These calculated values have been blurred a little, so none is exact

Compound, Case, Theory, "Pairing energy (Au_Si⁺¹ + Ga_Si⁻¹ + h⁺ ⇌ (Au_Si–Ga_Si)⁺¹, positive if bound) [eV]"
Si, Au–Ga defect pair (Au_Si–Ga_Si), approximate HSE06, 1.28